Machine-learning estimates, not calculations

| Crystal | Functional | Remark | W_sep [J m-2] |
|---|---|---|---|
| Fm-3m BaF2(110) on P-3m1 BaMg2Bi2(0001) | ML-estimated r2SCAN+rVV10 | - | 0.79 |
| Tl(10-11)/ThGe(100) interface | ML-estimated r2SCAN+rVV10 | - | 1.13 |
| V3Sn(100)/Cu2ZnSnS4(100) interface | ML-estimated r2SCAN+rVV10 | this method failed a lab check: work of separation | 2.62 |
| CoSi(001)/Zn(0001) interface | ML-estimated r2SCAN+rVV10 | this method has passed no lab check, and failed one on pairs that react | 2.1 |
| P63/mmc Ru(10-10) on R-3c AlF3(11-20) | ML-estimated r2SCAN+rVV10 | this method failed a lab check: work of separation | 0.62 |
| MnGa(001)/WSi2(110) interface | ML-estimated r2SCAN+rVV10 | - | 3.95 |
| NbPd3(001)/BiCuS2(001) interface | ML-estimated r2SCAN+rVV10 | this method failed a lab check: work of separation | 2.17 |
| V3S(110)/rhombohedral LaAlO3(10-14) interface | ML-estimated r2SCAN+rVV10 | this method failed a lab check: work of separation | 1.79 |
| RbPrSe2(0001)/KLaS2(0001) interface | ML-estimated r2SCAN+rVV10 | - | 1.16 |
| YGa2(11-20)/Ge2Sb2Te5(0001) interface | ML-estimated r2SCAN+rVV10 | this method failed a lab check: work of separation | 0.99 |
| Os(0001)/Li2PdO2(001) interface | ML-estimated r2SCAN+rVV10 | this method failed a lab check: work of separation | 0.99 |
| CuAu3(110)/TlErS2(0001) interface | ML-estimated r2SCAN+rVV10 | this method failed a lab check: work of separation | 0.68 |
| TiRe(111)/CuSe2(010) interface | ML-estimated r2SCAN+rVV10 | - | 4.09 |
| Pm-3m SrTl(111) on P42/nmc HfO2(101) | ML-estimated r2SCAN+rVV10 | this method failed a lab check: work of separation | 1.11 |
| SrPd2(110)/TiAl(101) interface | ML-estimated r2SCAN+rVV10 | - | 2.92 |
| Rb2PtC2(10-10)/Ca3Ti2O7(110) interface | ML-estimated r2SCAN+rVV10 | - | 0.75 |
| AlGaN2(100) [wurtzite (11-20)]/Cr2O3(01-12) interface | ML-estimated r2SCAN+rVV10 | - | 3.73 |
| Cr3C2(100)/ScAl3(100) interface | ML-estimated r2SCAN+rVV10 | - | 4.02 |
| VH2(111)/Cu2MgSiS4(110) interface | ML-estimated r2SCAN+rVV10 | this method failed a lab check: work of separation | 0.41 |
| P-62m CaP(10-10) on Cmcm La3TaO7(001) | ML-estimated r2SCAN+rVV10 | - | 1.45 |
| Hf5Al3N(10-10)/MgAu(110) interface | ML-estimated r2SCAN+rVV10 | - | 2.74 |
| TiSi(001)/RbTbS2(10-14) interface | ML-estimated r2SCAN+rVV10 | this method failed a lab check: work of separation | 0.81 |
| Ca-terminated CaSnO3(010)/Pd(001) interface | ML-estimated r2SCAN+rVV10 | this method failed a lab check: a work of adhesion's change between two substrates | 1.22 |
| Cu3Al(100)/Pt2Si3(0001) interface | ML-estimated r2SCAN+rVV10 | - | 2.66 |
| SrCN2(01-12)/RbSmO2(10-14) interface | ML-estimated r2SCAN+rVV10 | - | 0.67 |
| Fm-3m Co(111) on Pmmn Cu3Sn(100) | ML-estimated r2SCAN+rVV10 | - | 3.08 |
| Cmcm Ca3VN3(010) on P41212 SiO2(101) | ML-estimated r2SCAN+rVV10 | - | 2.64 |
| Lu(0001)/VP(10-10) interface | ML-estimated r2SCAN+rVV10 | - | 3.2 |
| ScN(001)/Ga(010) interface | ML-estimated r2SCAN+rVV10 | this method failed its lab check | 0.92 |
| MgAu(100)/KErTe2(0001) interface | ML-estimated r2SCAN+rVV10 | this method failed a lab check: work of separation | 0.33 |
| P-3m1 La2O2Se(0001) on P63/mmc LaSeF(0001) | ML-estimated r2SCAN+rVV10 | - | 1.1 |
| TaIrTe4(001)/Bi2O2Se(101) interface | ML-estimated r2SCAN+rVV10 | this method failed a lab check: work of separation | 0.38 |